# Output of a DFT surrogate (not calculations)

Formula	Symmetry	Method	Reflectance at 550 nm [%]
Sc4Zn5Cu3Ni5	P-3m1	ML-r2SCAN meta-GGA	55.7
Sc6IrSe2	P-62m	ML-r2SCAN meta-GGA	48.8